Rough figures, taken from calculations and perturbed at random.

Checked the approximate PBE0 binding energy (positive if they attract) (Y_Zr(-1) + H_i(-1) → Y_Zr–H_i(-2)) for H in an interstitial position next to a substitutional Y impurity at the Zr site (Hᵢ–Y_{Zr}) in ZrSiO₄ (zirconium silicate) (No. 141) and got -0.24 eV.
Within the approximate r2SCAN+rVV10 with HSE06 band edges approximation, the hole barrier from the lower sheet into the upper for the 2D heterostructure ZrNI/ZrSSe (remark: this method failed a lab check: barrier for holes) takes the value about -1.01 eV.
The short answer is that the approximate r²SCAN lowest energy found relative to the nearest pair (charge +2, 4.94 Å apart) for F on O's site next to F on O's site in alpha-SnO (P4/nmm) is 0.2 eV.
As for a substitutional Ga impurity (Ge or Si site) at the Ge-on-Si(111) interface (1.95×10¹⁴ atoms/cm²), the segregation energy (from the interior of Si) with approximate HSE comes out at about -0.51 eV.
Method: approximate dielectric-dependent hybrid+SOC; property: hole barrier from the first layer into the second; structure: LaAlO3/Na0.5Ag0.5TaO3 on LaAlO3(001); value: about -0.99 eV.
If you need the hole barrier from the first layer into the second for the InP–GaSb₀.₅₆₂₅P₀.₄₃₇₅ heterointerface, (001) orientation, at the in-plane lattice constant of In₀.₅₆₂₅Al₀.₄₃₇₅As, approximate HSE06+SOC gives about -0.74 eV.
What does approximate HSE give for the migration barrier (in all three dimensions) of Pd migration by the interstitial mechanism in ZnO (P63mc, wurtzite, charge 0)? about 1.2 eV.
The table lists the approximate HSE binding energy (positive if they attract) (between neutral defects) for C on N's site next to a vacancy of O in Si2N2O (Cmc21) as 0.2 eV.
Method: approximate r2SCAN+rVV10 with HSE06 band edges; property: electron barrier; structure: Li(100)/AlP(100) (remark: this method failed a lab check: a barrier's change between two metals on one substrate); value: about 0.16 eV.
Next is CaCN₂(112̄0)/SnSe₂(0001), where approximate r2SCAN+rVV10 with HSE06 band edges puts the valence offset (film less substrate) at 0.43 eV.
Modelling a substitutional Ta impurity at the Hf site next to a substitutional Al impurity at the Hf site (TaHf–AlHf) in monoclinic hafnium oxide with approximate HSE, one finds that the binding energy (positive if they attract) (between neutral defects) is 4.06 eV.
The transition level above valence band (+2/+1) obtained with approximate PBE0 for a substitutional La impurity at the Al site next to a substitutional C impurity at the Al site (LaAl–CAl) in alpha-alumina is about 1.51 eV.
For the boron dopant replacing silicon at site 1 of atomic plane 3 (coordinated by 4 Si) at the interface between silicon and amorphous Ni₀.₅₀Si₀.₅₀, sample 4, the shift of the electron barrier expected from approximate r2SCAN (VASP, relaxed, k points: 4) is about 0.25 eV.
For interstitial Li at the Si₀.₅Ge₀.₅/Si(110) interface (1.19×10¹⁴ atoms/cm²) (remark: the alloy is an ordered stand-in), the segregation energy (from the interior of Si0.5Ge0.5) expected from approximate r²SCAN is 0.01 eV.
Note on a substitutional Si impurity at the B site next to a substitutional C impurity at the As site (SiB–CAs) in cubic boron arsenide: lowest energy found relative to the nearest pair (charge 0, 3.97 Å apart) with approximate r²SCAN is 1.2 eV.
This section concerns a substitutional Si impurity at the Al site next to a substitutional Si impurity at the Al site (SiAl–SiAl) in wurtzite aluminum nitride (No. 186) (remark: at or just beyond a band edge in HSE06), whose transition level below conduction band (0/-2) in approximate PBE0 is 0.42 eV.
